Estimated by a model fitted to DFT

| compound | theory | remark | result |
|---|---|---|---|
| I-42d ZnGeAs2(100) on I-42d ZnSnP2(100) | ML-predicted r2SCAN+rVV10 | - | ideal work of separation (W<sub>sep</sub>) 1.2 J m-2 |
| P43212 Cu2S(101) on Fm-3m K2Te(110) | ML-predicted r2SCAN+rVV10 | - | ideal work of separation (W<sub>sep</sub>) 0.5 J m-2 |
| β-Co (111)/tetragonal Nb<sub>5</sub>Te<sub>4</sub> (100) stack | ML-predicted r2SCAN+rVV10 | - | ideal work of separation (W<sub>sep</sub>) 1 J m-2 |
| cubic AcH<sub>2</sub> (111)/hexagonal La (0001) stack | ML-predicted r2SCAN+rVV10 | - | ideal work of separation (W<sub>sep</sub>) 1.5 J m-2 |
| orthorhombic InPO<sub>4</sub> (011)/tetragonal SmSF (001) stack | ML-predicted r2SCAN+rVV10 | - | ideal work of separation (W<sub>sep</sub>) 0.8 J m-2 |
| Pm-3m TmAu(100) on Pm-3m Ba3SnO(100) | ML-predicted r2SCAN+rVV10 | - | ideal work of separation (W<sub>sep</sub>) 1.7 J m-2 |
| Cu (111)/BN (0001) (layered boron nitride structure) | ML-predicted r2SCAN+rVV10 | this method failed its lab check | separation work 0.4 J m-2 |
| monoclinic PbTi<sub>3</sub>O<sub>7</sub> (001)/tetragonal SrTiN<sub>2</sub> (001) stack | ML-predicted r2SCAN+rVV10 | - | ideal work of separation (W<sub>sep</sub>) 1.6 J m-2 |
| P63/mmc Be(0001) on C2/c Cu6Sn5(110) | ML-predicted r2SCAN+rVV10 | - | ideal work of separation (W<sub>sep</sub>) 2 J m-2 |
| cubic TiIr<sub>3</sub> (100)/hexagonal ZrB<sub>2</sub> (11-20) stack | ML-predicted r2SCAN+rVV10 | - | ideal work of separation (W<sub>sep</sub>) 5.4 J m-2 |
| β-Ta<sub>2</sub>N (0001)/cubic YZn (110) stack | ML-predicted r2SCAN+rVV10 | - | ideal work of separation (W<sub>sep</sub>) 3.6 J m-2 |
| Co (0001)/N-ended TaN (11−21) (ε-TaN structure) | ML-predicted r2SCAN+rVV10 | this method has passed no lab check, and failed one on pairs that react | separation work 3.4 J m-2 |
| AlB2-type YbSi<sub>2</sub> (10-11)/orthorhombic GeSe (001) stack | ML-predicted r2SCAN+rVV10 | this method failed a lab check: work of separation | ideal work of separation (W<sub>sep</sub>) 0.6 J m-2 |
| C49 ZrSi<sub>2</sub> (021)/hexagonal CdSe (10-10) stack | ML-predicted r2SCAN+rVV10 | this method failed a lab check: work of separation | ideal work of separation (W<sub>sep</sub>) 0.8 J m-2 |
| hexagonal YCu<sub>5</sub> (0001)/tetragonal CoGa<sub>3</sub> (111) stack | ML-predicted r2SCAN+rVV10 | - | ideal work of separation (W<sub>sep</sub>) 2.7 J m-2 |
| cubic GaAs (110)/tetragonal CuInS<sub>2</sub> (101) stack | ML-predicted r2SCAN+rVV10 | - | ideal work of separation (W<sub>sep</sub>) 0.8 J m-2 |